At the ML-r²SCAN+rVV10 level, Ba(110) on Re-ended ReB2(0001) (rhenium diboride structure) (remark: this method failed a lab check) shows a work of separation (WoS) of 1.9 J m-2.
According to ML-r²SCAN+rVV10, CuPd(110) deposited on WO2(100) (tugarinovite type) (remark: this method failed a lab check) has a work of separation (WoS) of 1.8 J m-2.
According to ML-r²SCAN+rVV10, Pt(111) deposited on ZrN(110) (rock salt type) (remark: this method failed a lab check) has a work of separation (WoS) of 4.2 J m-2.
At the ML-r²SCAN+rVV10 level, W(110) deposited on TaN(001) (rock salt structure) (remark: this method failed a lab check) shows a work of separation (WoS) of 4.0 J m-2.